Output of a DFT surrogate for materials that may not exist (not calculations):

We ran ML-r²SCAN with HSE06 band edges on sodium substituting for cadmium in rhombohedral ordered Cd₀.₈Zn₀.₂S [R3m, rhombohedral] (in the growth regime where the defect forms most readily) (remark: further charges may be stable) and found that its midgap formation energy is 0.54 eV.